Crystal, Method, Remark, Formation energy E_f [eV per atom]
"ZrO₂–SrO–La₂O₃ glass (57.6 mol% ZrO₂, 37.7 mol% SrO, 4.7 mol% La₂O₃)", ML-r2SCAN+rVV10, a learned potential made the glass, -3.55